Crystal	Space group	Case	Theory	Remark	Result
a-ZrO₂–Ta₃Lu interface, interfacial oxygen 2 nm⁻²	-	-	ML-DFT-r2SCAN	a learned potential made the glass	work of separation with slabs frozen at the interface geometry 4.19 J/m2
Ac₃Np₂PaSe₆	C2/m	-	ML-r2SCAN+rVV10	-	predicted band gap 0.00 eV
Fm-3m Rh(110) on Pmn21 Ag3PS4(110)	-	-	ML-r2SCAN+rVV10 with HSE06 band edges	this method failed a lab check	Schottky barrier Φ_n 1.33 eV
Mg₃HgS₄	P-43m	Na_Hg center	ML-r2SCAN+rVV10 with HSE06 band edges	further charges may be stable	acceptor ionization energy (0/1-) 0.90 eV
Gd₄Zr₃O₁₂(110) slab	P-1	-	ML-DFT-r2SCAN	-	ionization energy 5.63 eV
Pm-3m PdCu3(110) on Cmcm AgCuS(010)	-	-	ML-r2SCAN+rVV10 with HSE06 band edges	this method failed a lab check	Schottky barrier Φ_n 0.65 eV
amorphous Sb18S26Ge34Te22	-	-	ML-r2SCAN+rVV10	a learned potential made the glass	modulus of elasticity 28.7 GPa
melt-quenched amorphous Se₄₆As₃₉Ge₁₅	-	-	ML-r2SCAN+D3	a learned potential made the glass	predicted E_g (without band tails) 1.57 eV
F-terminated diamond(111)–AuPb₃ interface	-	-	ML-r2SCAN with HSE06 band edges	this method failed a lab check	Schottky barrier Φ_n 0.69 eV
Nb3Ta on amorphous ZrO2	-	-	ML-DFT-r2SCAN	a learned potential made the glass; this method failed a lab check	eWF 3.92 eV
Zr₂₄Zn₆Ga₂NiIr₃	Pm	-	ML-DFT-r2SCAN	-	free-carrier plasma frequency 1.90 eV
MgF₂(110) covered by Ru(0001)	-	-	ML-r2SCAN+rVV10	this method failed a lab check	interfacial work of separation 0.63 J/m2
Y₂Mg₂CdSeO₉	I4/mmm	-	ML-HSE06 with spin-orbit coupling where it matters, over all directions	-	average electron effective mass 0.46 m₀
Zn₂MnTa₂O₈	C2/c	-	ML-r2SCAN+U+rVV10	-	formation energy -2.59 eV/atom
lithium zinc phosphide	P4/nmm	Znᵢ center, in the growth that favours it most	ML-r2SCAN with HSE06 band edges	further charges may be stable	defect formation enthalpy with the Fermi energy at midgap 2.76 eV
Hf₂₄Sc₃TiMn₂N₃₆(011) slab	C2/m	-	ML-DFT (LDA)	-	surface energy 1.97 J/m2